Learned estimates of DFT results for possibly hypothetical materials (not simulated directly)

ML-r²SCAN predicts that a-BGaOx (B:Ga = 61:39) (remark: a learned potential made the glass) has a total dielectric constant (electronic + ionic) of 6.3.

ML-r²SCAN predicts that amorphous Ta86Fe14 oxide (remark: a learned potential made the glass) has a total dielectric constant (electronic + ionic) of 19.

ML-r²SCAN predicts that amorphous Ag61Ti39 oxide (remark: a learned potential made the glass) has a total dielectric constant (electronic + ionic) of 22.

ML-r²SCAN predicts that amorphous Ti44Y34Zr22 oxide (remark: a learned potential made the glass) has a total dielectric constant (electronic + ionic) of 24.

ML-r²SCAN gives amorphous zinc indium oxide (Zn0.81In0.19O1.095) (remark: a learned potential made the glass) a total dielectric constant (electronic + ionic) of 13.

ML-r²SCAN gives a-Se0.45Te0.27Si0.18Ge0.1 (remark: a learned potential made the glass) a total dielectric constant (electronic + ionic) of 10.

ML-r²SCAN gives amorphous La51Y49 oxynitride with 74% N (remark: a learned potential made the glass) a total dielectric constant (electronic + ionic) of 26.

ML-r²SCAN predicts that a-Ta0.63Al0.29Zr0.08Ox (remark: a learned potential made the glass) has a total dielectric constant (electronic + ionic) of 15.

ML-r²SCAN predicts that a-Se0.43Te0.31Ge0.2S0.06 (remark: a learned potential made the glass) has a total dielectric constant (electronic + ionic) of 13.

ML-r²SCAN gives a-Ta0.56Zr0.25Ge0.19Ox (remark: a learned potential made the glass) a total dielectric constant (electronic + ionic) of 16.

ML-r²SCAN gives a-SiBNH (atomic ratio Si:B:N:H = 8:17:16:59, mass density 2.153 g cm⁻³) (remark: a learned potential made the glass) a total dielectric constant (electronic + ionic) of 6.4.

ML-r²SCAN gives amorphous Ta49Bi44H7 oxide (remark: a learned potential made the glass) a total dielectric constant (electronic + ionic) of 25.